Cu2BiLaO2Se2 in P4mm, Bi-site Sn (Sn_Bi)
functional: ML-HSE06 hybrid DFT
remark: further charges may be stable
E_CBM - E(-/0): 0.85 eV

Ho2Te2O in R-3m, Ho-site Zr (Zr_Ho)
functional: ML-DD-RSH-CAM
remark: further charges may be stable; 4f levels left out
E_CBM - E(-/0): 0.01 eV

Al2Mn4Te2Se5 in P4/mbm, Al-site Mg (Mg_Al)
functional: ML-DD-RSH-CAM
remark: further charges may be stable
E_CBM - E(-/0): 2.09 eV

Ag8GeS6 in Pmn21, Ag vacancy
functional: ML-r²SCAN+rVV10 with HSE06 band edges
remark: further charges may be stable
E_CBM - E(-/0): 1.44 eV

CaIr2P2 (calcium iridium phosphide) in P3_221, P-site C (C_P)
functional: ML-HSE06 hybrid DFT
remark: further charges may be stable
E_CBM - E(-/0): 0.67 eV

LaSb3O9 in Cmcm, O-site Se (Se_O)
functional: ML-HSE06 hybrid DFT
remark: further charges may be stable
E_CBM - E(-/0): 0.28 eV

ordered MgSn0.5Si0.5As2 in I-4, Mg-site Fe (Fe_Mg)
functional: ML-r²SCAN+rVV10 with HSE06 band edges
remark: further charges may be stable
E_CBM - E(-/0): 0.26 eV

ZrYBaRb3Sb4 in P1, Rb-site Sr (Sr_Rb)
functional: ML-HSE06 hybrid DFT
remark: further charges may be stable
E_CBM - E(-/0): 0.01 eV